FeInO(BO3) in Pnma, (210) facet / ML-r2SCAN+rVV10 / VBM depth below vacuum: 4.1 eV
CrSeCl(001) in Pmmn / ML-r2SCAN+rVV10 / VBM depth below vacuum: 6.4 eV
Nd3AlO6 in Cmc21, (110) surface / ML-r2SCAN+U (remark: 4f levels left out) / VBM depth below vacuum: 5.1 eV
silicon(IV) sulfide (SiS2) in Ibam, (110) facet / ML-r2SCAN+rVV10 / VBM depth below vacuum: 6.5 eV
Se2O3F2 in P-1, (001) surface / ML-r2SCAN+D4 / VBM depth below vacuum: 8.1 eV
In2Ba2O7(010) in C2/m / ML-r²SCAN / VBM depth below vacuum: 4.2 eV
Au2Ga2Se3S(100) in C2 / ML-r²SCAN / VBM depth below vacuum: 5.9 eV
NaTlS2(010) in Pnnm / ML-r2SCAN+rVV10 / VBM depth below vacuum: 6.0 eV
strontium zincate (SrZnO2) in Pnma, (010) facet / ML-r²SCAN / VBM depth below vacuum: 4.6 eV
Sr2Br3F13 in P-1, (11-2) surface / ML-r²SCAN / VBM depth below vacuum: 7.9 eV
SnCaS3(001) in Pnma / ML-r2SCAN+rVV10 / VBM depth below vacuum: 6.7 eV
CaAl4Te7(010) in Pmn21 / ML-r²SCAN / VBM depth below vacuum: 5.4 eV
ZrHfO4 in P2/c, (111) surface / ML-r²SCAN / VBM depth below vacuum: 7.1 eV
Zn2Ge3Nb2O13 in P-1, (001) surface / ML-r²SCAN / VBM depth below vacuum: 7.6 eV
Cs3SbTe3Se(11-23) in R3m / ML-r2SCAN+rVV10 / VBM depth below vacuum: 4.2 eV
Ca7ZnTi8Te8O48(10-12) in P312 / ML-r²SCAN / VBM depth below vacuum: 6.8 eV
Zr3Pd4Sb4(001) in I-42m / ML-r²SCAN / VBM depth below vacuum: 4.2 eV
CsK3Se2(102) in Pmc21 / ML-r²SCAN / VBM depth below vacuum: 2.8 eV
YMg3AsP2(001) in C2/m / ML-r2SCAN+rVV10 / VBM depth below vacuum: 4.2 eV
TiZr4O10 in P-421m, (110) surface / ML-r2SCAN+rVV10 / VBM depth below vacuum: 7.1 eV
Pr4Ga2O9 in P21/c, (011) surface / ML-r²SCAN (remark: 4f levels left out) / VBM depth below vacuum: 5.1 eV
Rb2SrSi2Pb2SeS7(011) in P-1 / ML-r2SCAN+rVV10 / VBM depth below vacuum: 4.8 eV
Mg2ZnHgTe2Se2 in P213, (111) surface / ML-r²SCAN / VBM depth below vacuum: 5.7 eV
Li2Cd2AlV3O12(010) in Cc / ML-PBEsol / VBM depth below vacuum: 7.1 eV